Rough figures, taken from calculations and perturbed at random.

With the approximate HSE06 functional, the transition level below conduction band (-2/-4) for the Ge–vacancy complex (Ge_Zr–V_Zr) in monoclinic O2Zr (P2_1/c, No. 14) (remark: the host may rearrange around Ge_Zr–v_Zr(-2); Ge_Zr–v_Zr(-4) may not be converged) works out to 3.3 eV.
Q: What is the approximate HSE06 energy relative to the main interface site (in place of Ga, in the second atomic layer of In0.5Ga0.5As) for Fe substituting for Al, Ga or In at the In0.5Al0.5As/In0.5Ga0.5As(001) interface (incorporated dose: 1.44x10^14 at/cm2)? A: 0.0 eV.
The table lists the approximate HSE06 binding energy (positive if they attract) (Fermi level at mid-gap) for the Sn–O complex (Sn_Ga–O_i) in monoclinic InGaZnO4 (indium gallium zinc oxide) (P2/m, No. 10, atomically ordered alloy) (remark: Sn_Ga–O_i(+1) is lower with its parts further apart) as -0.03 eV.
The approximate PBE0 functional places the transition level above valence band (+1/0) for the B–vacancy complex (B_Mg–V_Mg) in MgO (magnesium oxide) at 0.95 eV.
The table lists the approximate HSE06 migration barrier (in all three dimensions) for Cr hopping between interstitial positions in ZnSe (zinc selenide) (+2 charge state, unpaired electrons: 4) as about 1.11 eV.
[approximate r2SCAN] The energy relative to the main interface site (in place of Ge, in the second atomic layer of Ge) for Tl in place of Ge or Si at the interface of Ge on Si(110) (1.59×10¹⁴ per cm²) is 0.0 eV.
